MgSi4C4 (space group #1)
functional: ML-r2SCANh
predicted E_g (direct): 2.9 eV

Ra2HfO4 (space group #139)
functional: ML-r2SCAN0
predicted E_g (direct): 5.9 eV

SrSbO2Br (space group #63)
functional: ML-HSE
predicted E_g (direct): 4.2 eV

SrMg2SbAs (space group #128)
functional: ML-HSE
predicted E_g (direct): 1.4 eV